Output of a DFT surrogate for possibly hypothetical materials.

crystal & space group & system & theory & remark & result \\
\hline
VB$_{2}$/GaAs (001) & - & - & ML-DFT-r2SCAN & - & interface energy per unit area 1.90 J/m² \\
orthorhombic La$_{3}$Ni$_{2}$Sn$_{3}$ & Cmcm & - & ML-r²SCAN+rVV10 & - & predicted E$_{gap}$ 0.00 eV \\
orthorhombic CdNdRbTe$_{3}$ & Cmcm & (0 1 0) surface & ML-r²SCAN+rVV10 & 4f levels left out & VBM depth below vacuum 3.48 eV \\
trigonal SrMg$_{2}$Sb$_{2}$ (10$\bar{1}$1)/fcc Au (110) interface, lattice match 3 & - & - & ML-r²SCAN+rVV10 & this method failed a lab check & interfacial work of separation 1.57 J/m² \\
monoclinic N$_{15}$Nb$_{4}$Ti$_{6}$Zr$_{4}$ & P2/m & (0 0 1) surface & ML-DFT-r2SCAN & - & electron work function 3.16 eV \\
hexagonal Al$_{3}$Ca & P6$_{3}$/mmc & (10$\bar{1}$1) surface & ML-DFT-r2SCAN & - & electron work function 3.53 eV \\
Nb$_{3}$Ga$_{2}$/SiGe (001) & - & - & ML-r²SCAN with HSE06 band edges & this method failed a lab check & n-type Schottky barrier height 0.53 eV \\
amorphous Si$_{0.61}$N$_{0.17}$B$_{0.14}$C$_{0.08}$ (mass density 2.429 g cm⁻³) & - & - & ML-r²SCAN+rVV10 & a learned potential made the glass & elastic modulus (E) 150 GPa \\